# Machine-learning estimates for known or invented materials

formula & space group & system & functional & remark & result \\
\hline
orthorhombic Y$_{3}$CSb & Cmmm & (131) face & ML-r²SCAN & - & workfunction 2.93 eV \\
amorphous Sb38Te50S12 & - & - & ML-r²SCAN+rVV10 & a learned potential made the glass & formation energy -0.03 eV/atom \\
rhombohedral LuZrO$_{3}$F & R3m & - & ML-r²SCAN & - & bulk modulus B 179 GPa \\
Al$_{0.63}$Zr$_{0.19}$Si$_{0.18}$O$_{x}$ glass & - & - & ML-r²SCAN with HSE06's shift & a learned potential made the glass; this method failed a lab check & predicted Tauc gap 5.64 eV \\
monoclinic GaB$_{2}$N$_{3}$ & Cc & magnesium atom occupying a gallium lattice site ($\mathrm{Mg_{Ga}}$) & ML-r²SCAN with HSE06 band edges & further charges may be stable & acceptor ionization energy (-1/0) 0.66 eV \\
orthorhombic Ca$_{2}$Cu$_{7}$ & Pmmm & - & ML-r²SCAN & - & predicted E$_{gap}$ 0.00 eV \\
SrPt2Ge2 & I4/mmm & Pt migration by the interstitial mechanism, path: the easiest & ML-r²SCAN on a learned potential's paths & - & diffusion barrier 0.48 eV \\
orthorhombic CaPdGa & Pnma & pair of Ga_Ca and Ca_Ga antisite defects, charge: 0 & ML-r²SCAN & - & site-exchange energy for two neighboring atoms 1.84 eV \\
NbGa$_{3}$ contact on CdS(0001) & - & - & ML-r²SCAN & - & interfacial energy σ 0.77 J/m² \\
TaIr contact on diamond(111) & - & - & ML-r²SCAN with HSE06 band edges & this method failed a lab check & E$_{c}$ − E$_{F}$ at the interface 4.23 eV \\
tetragonal RaMgSi & P4/nmm & (100) face & ML-r²SCAN & - & workfunction 2.48 eV \\
tetragonal Co$_{4}$Ni & I4/m & (121) face & ML-r²SCAN & - & workfunction 5.00 eV \\
monoclinic TiBa$_{2}$VC$_{4}$ & P2/m & - & ML-r²SCAN & - & shear modulus G 48.3 GPa \\
Mg$_{0.0625}$Cd$_{0.0625}$Zn$_{0.875}$O/ZnO heterojunction, coherently strained to (0001)-oriented In$_{0.25}$Ga$_{0.75}$N & - & - & ML-HSE06 + SOC & this method failed a lab check & conduction band offset E$_{c}$(ZnO) − E$_{c}$(Mg$_{0.0625}$Cd$_{0.0625}$Zn$_{0.875}$O) 0.04 eV \\
single-layer PtTe$_{2}$ contacted by Mo(110) & - & - & ML-r²SCAN+rVV10 & - & unrelaxed work of separation W$_{sep}$ 1.95 J/m² \\
Mo$_{3}$Pt in contact with HfO$_{2}$ & - & - & ML-r²SCAN & a learned potential made the glass; this method failed a lab check & effective work function (EWF) 4.03 eV \\
monoclinic La$_{3}$UZnIn$_{6}$S$_{12}$ & P2 & - & ML-r²SCAN+rVV10 & - & average electron effective mass 3.7 m0 \\
rhombohedral CaSnF$_{6}$ & R$\bar{3}$ & - & ML-r²SCAN+rVV10 & - & shear modulus G 16.3 GPa \\
monoclinic Zr$_{6}$Nb$_{2}$Ge$_{8}$W$_{2}$N$_{19}$ & Pm & (100) face & ML-r²SCAN & - & surface energy 0.68 J/m² \\
PbHf0.75Ge0.25O3/KTaO3 on PbSnO3(001) & - & - & an ML model of a dielectric-dependent hybrid + SOC & this method failed a lab check & valence band offset E$_{v}$(PbHf$_{0.75}$Ge$_{0.25}$O$_{3}$) − E$_{v}$(KTaO$_{3}$) 0.73 eV \\
rhombohedral Ca$_{3}$Ac$_{2}$O$_{8}$ & R$\bar{3}$m & - & ML-r²SCAN+U & - & effective hole mass 2.66 m0 \\
hexagonal MoNi$_{5}$ & P$\bar{6}$2m & - & ML-r²SCAN & - & ω$_{p}$ 3.12 eV \\
Rb8As2Te & Immm & (011) surface & ML-r²SCAN+rVV10 & - & ionization energy 1.86 eV \\
cubic wolfram & Im$\bar{3}$m & dilute V impurity & ML-r²SCAN & - & ΔH$_{sol}$ (elemental solute reference) -0.37 eV \\